Estimates, from a fitted model

For each compound: ML-estimated θ_D [K]; ML-estimated energy of formation [eV/atom]; ML-estimated volume per atom [Å³]
WO2.75F0.25 364 -2.2 13.09
GdF2 302 -3.8 15.05
InCu4Mo 283 0.06 13.73
Cr0.87V0.13 596 0.01 12.07
Li2SrSnS3.68Se0.32 287 -1.4 22.2
BaNiP2O7 409 -2.6 12.75
NaHoTe2 192 -1.5 31.2
YbNiW2O8 387 -2.5 11.47
Mn8W 407 -0.02 12.66
Mg(SiAg)6 300 0.04 17.60
Ti1.108Fe1.1853Os0.0367Sb (F-43m) 353 -0.44 16.87
CdCu2SnS2O2 271 -0.8 17.10
Ta0.99Zr0.01 253 -0.03 18.13
Sb2B7H9N2 270 -0.16 12.49
YbNi5As3 325 -0.60 13.80
SrSb2 203 -0.70 31.4